Task: estimate the ML-r²SCAN+D4 result for Co3SeS5 in P21.
Answer: bulk elastic modulus 111 GPa

Q: What does ML-r2SCAN give for TlBiHf2(BO3)4 in #19?
A: The bulk elastic modulus is 76 GPa.

Q: What does ML-r²SCAN+U give for La4Y2Fe3Cu3O15 in #37?
A: The bulk elastic modulus is 140 GPa.

Task: estimate the ML-r2SCAN result for Mg2Ni2Ga in C2/c.
Answer: bulk elastic modulus 95 GPa